Estimates, from a fitted model

Table. ML-estimated phonon thermal conductivity [W/(m K)].
CeSnAu2 = 1.5
Ca3Sb1.5Bi0.49Te0.0094S0.0006 = 1.0
RuGe0.1Sb2Te0.9 = 1.3
ordered AlCuTe1.5S0.5 = 3.8
RuSb2Nb = 4.0
Yb0.94Os4As8.449Sb3.621 = 2.6
In0.08Ga0.92As = 18
Tb0.9Os4Sb3Ga9 = 2.1
Na0.85CoMg0.08Sb0.92 = 2.0
V9Zn2Sb9Se18 = 1.4
Nd0.782La0.068Fe4Sb12 = 1.2
AsBiSe3 = 0.75
YbOs4P12 = 7.4
La0.89Fe4Bi0.04Sb11.98 = 1.5
Sr0.94Fe4Sb11.476As0.604 (Im-3) = 1.6
Ho2Co12As6.92N0.08 = 3.1
Ir7In (Fm-3m) = 12
Cu0.66Ag0.34InTe2 = 2.1
YCo0.2Ni0.8Sb = 3.3
Ag0.01Bi2TeSe1.25S0.75 = 0.68
AuIrP = 5.9
Mo5P2.45B0.55 = 7.5
Sr0.94Fe3.68Ni0.32Sb12.08 = 1.6
YbMg2P2 = 4.7
Mg3K1.5Bi0.3675Fe0.1225Te0.01 = 0.80
Rb2Cu12As7 = 1.2
Rb2MoBr6 = 0.50
LuMg2P2 = 6.1
GeBi3SbSe7 = 0.61
Na4PdSeO6 = 2.0
Sm0.1Te1.9Sb (I4/mmm) = 0.76
Ca12Zr5S22 = 3.0